Neither calculated nor measured, every value below is a machine-learned model's estimate of what the named method would find. Some random noise has been added.

Modelling Ag(111)/MoB2(01-12) (rhombohedral MoB2 structure) with 1.00 ML of O between film and substrate (remark: this method has passed no lab check, and failed one on pairs that react) with ML-estimated r2SCAN+rVV10, one finds that the relaxed work of adhesion is about 1.38 J/m².
Modelling Sn(100) deposited over C at an areal density of 12.2 nm^-2 on FeB-type HfSi(210) (remark: this method has passed no lab check, and failed one on pairs that react) with ML-estimated r2SCAN+rVV10, one finds that the relaxed film-substrate work of separation is 0.9 J/m2.
For the neutral-pair binding energy (positive when the pair is more stable than its separate neutral parts) for Ag occupying one Si site in the first coordination shell of Sb on the Ge sublattice in SiGe (F-43m), the ML-estimated HSE06 value is about 1.1 eV.
For a pair of adjacent defects in ZnO (P63mc) comprising the Br_O substitutional defect and the Au-on-Zn substitution, the binding energy (energy released when two neutral defects form a neutral pair) expected from ML-estimated HSE06 is 2.8 eV.
In ML-estimated r2SCAN, the film-substrate work of separation (including relaxation, with the impurity remaining on the surface where it is more stable) associated with Sn(100) bonded to antifluorite-type Li2O(111) with 0.92 ML of H in between (remark: not checked against measurements) is 0.17 J/m².
Turning to H on the Si sublattice directly beside a single Li interstitial in SiGe, ordered as zinc blende (the real alloy is random), the ML-estimated HSE06 pairing energy (isolated neutral defects minus neutral pair, positive if bound) amounts to 1.5 eV.
Modelling a pair of adjacent defects in SiGe, ordered as zinc blende (the real alloy is random) comprising the O_i defect and a single Ru atom replacing Ge with ML-estimated HSE06, one finds that the binding energy (cost of moving the two defects far apart, all species neutral) is 0.2 eV.
